In3ScS6 in R3, no. 146 by ML-DFT-r2SCAN => static relative permittivity 19